Surrogate-model predictions

| Compound | Method | Remark | Result |
|---|---|---|---|
| CZTSe(100) (I-4)/barium zirconate (100) (Pm-3m) | estimated r2SCAN+rVV10 | - | work of separation per unit area 0.4 J m-2 |
| Zn(0001) on Ti2N(110) (anti-rutile structure) | estimated r2SCAN+rVV10 | this method has passed no lab check, and failed one on pairs that react | interface separation energy 2.8 J m-2 |
| zinc diarsenide (100) (P21/c)/magnesium selenide (100) (Fm-3m) | estimated r2SCAN+rVV10 | - | work of separation per unit area 0.4 J m-2 |
| platinum(111) (Fm-3m)/dicobalt boride (211) (I4/mcm) | estimated r2SCAN+rVV10 | - | work of separation per unit area 4.7 J m-2 |
| molybdenum phosphide (0001) (P-6m2)/SrAs(10-10) (P-62m) | estimated r2SCAN+rVV10 | this method failed a lab check: work of separation | work of separation per unit area 2.5 J m-2 |
| Pd20Te7(01-12) (R-3)/yttrium phosphide (100) (Fm-3m) | estimated r2SCAN+rVV10 | - | work of separation per unit area 1.7 J m-2 |
| Ti3AlN(100) (Pm-3m)/ruthenium diphosphide (101) (Pnnm) | estimated r2SCAN+rVV10 | this method failed a lab check: work of separation | work of separation per unit area 3.7 J m-2 |
| thorium monotelluride (110) (Pm-3m)/barium peroxide (001) (I4/mmm) | estimated r2SCAN+rVV10 | this method failed a lab check: work of separation | work of separation per unit area 4.2 J m-2 |
| chromium(100) (Im-3m)/SrBiO3(010) (P21/c) | estimated r2SCAN+rVV10 | this method failed a lab check: work of separation | work of separation per unit area 4.1 J m-2 |
| copper cadmium germanium sulfide (010) (Pmn21)/zinc chloride (100) (Pna21) | estimated r2SCAN+rVV10 | - | work of separation per unit area 0.7 J m-2 |
| Pm-3m LaZn(110) on Fm-3m Cs2TeBr6(100) | estimated r2SCAN+rVV10 | this method failed a lab check: work of separation | work of separation per unit area 0.4 J m-2 |
| Co2FeAl(110) (Fm-3m)/BaAg5(0001) (P6/mmm) | estimated r2SCAN+rVV10 | - | work of separation per unit area 2.5 J m-2 |
| SrAu2O4(112) (I41/a)/cadmium selenide (10-10) (P63mc) | estimated r2SCAN+rVV10 | - | work of separation per unit area 1.1 J m-2 |
| ZrW2(100) (Fd-3m)/zirconium disilicide (001) (Cmcm) | estimated r2SCAN+rVV10 | - | work of separation per unit area 4.1 J m-2 |
| P4/nmm SrHCl(001) on Cmc21 SrBi2Ta2O9(100) | estimated r2SCAN+rVV10 | - | work of separation per unit area 0.5 J m-2 |
| Cu2ZnSiTe4(001) (I-42m)/iridium triarsenide (100) (Im-3) | estimated r2SCAN+rVV10 | - | work of separation per unit area 0.7 J m-2 |
| P63/mmc Hf(10-10) on P63mc GaN(10-10) | estimated r2SCAN+rVV10 | this method failed a lab check: work of separation | work of separation per unit area 4.2 J m-2 |
| AgYTe2(100) (P-421m)/magnesium telluride (10-10) (P63mc) | estimated r2SCAN+rVV10 | - | work of separation per unit area 0.5 J m-2 |
| Bi4Se3(0001) (R-3m)/ruthenium diantimonide (110) (Pnnm) | estimated r2SCAN+rVV10 | this method failed a lab check: work of separation | work of separation per unit area 0.4 J m-2 |
| yttrium monosilicide (001) (Cmcm)/tungsten mononitride (0001) (P-6m2) | estimated r2SCAN+rVV10 | - | work of separation per unit area 3.7 J m-2 |
| RbO(001) (Immm)/Ba2ZnN2(001) (I4/mmm) | estimated r2SCAN+rVV10 | - | work of separation per unit area 0.4 J m-2 |
| cadmium chloride (0001) (R-3m)/lanthanum niobate (22-1) (C2/c) | estimated r2SCAN+rVV10 | - | work of separation per unit area 0.6 J m-2 |
| P-3m1 Ta2C(10-10) on C2/m Ga4GeO8(20-1) | estimated r2SCAN+rVV10 | this method failed a lab check: work of separation | work of separation per unit area 1.9 J m-2 |
| ruthenium(10-10) (P63/mmc)/Hf2N2S(01-11) (P-3m1) | estimated r2SCAN+rVV10 | this method failed a lab check: work of separation | work of separation per unit area 2.4 J m-2 |